Surrogate-model predictions

crystal & method & remark & work of separation [J/m²] \\
\hline
P-6m2 WC(11-20) on Pm-3m Sr3BiN(110) & ML-r2SCAN+rVV10 & this method failed a lab check: work of separation & 1.64 \\
Cmcm BaPd(010) on P-4m2 CdZnTe2(112) [zincblende (110)] & ML-r2SCAN+rVV10 & this method failed a lab check: work of separation & 0.83 \\
Ce(111) in contact with NiGe(011) & ML-r2SCAN+rVV10 & this method has passed no lab check, and failed one on pairs that react & 3.1 \\
Os(0001) in contact with ScB$_{2}$(10$\bar{1}$1) & ML-r2SCAN+rVV10 & this method has passed no lab check, and failed one on pairs that react & 4.05 \\
Fd-3m ScNi2(111) on Im-3m Fe(111) & ML-r2SCAN+rVV10 & - & 3.95 \\
Pd$_{3}$Te$_{2}$(010) [Cmcm]/CdTe(110) [F$\bar{4}$3m] interface & ML-r2SCAN+rVV10 & this method failed a lab check: work of separation & 0.77 \\
LaRu$_{2}$(100) [Fd$\bar{3}$m]/HfO$_{2}$(100) [P4$_{2}$/nmc] interface & ML-r2SCAN+rVV10 & this method failed a lab check: work of separation & 1.87 \\
Na(110) in contact with B-terminated ScB$_{2}$(11$\bar{2}$1) & ML-r2SCAN+rVV10 & this method has passed no lab check, and failed one on pairs that react & 1.46 \\
AlB$_{2}$(0001) [P6/mmm]/TbZn(111) [Pm$\bar{3}$m] interface & ML-r2SCAN+rVV10 & - & 3.49 \\
P6/mmm ThNi2(10-11) on C2/m CuAl(10-1) & ML-r2SCAN+rVV10 & - & 3.14 \\
Ta(111) [Im$\bar{3}$m]/SrHg(110) [Pm$\bar{3}$m] interface & ML-r2SCAN+rVV10 & - & 2.11 \\
CaMg$_{2}$As$_{2}$(10$\bar{1}$1) [P$\bar{3}$m1]/AgTcO$_{4}$(101) [I4$_{1}$/a] interface & ML-r2SCAN+rVV10 & - & 1.09 \\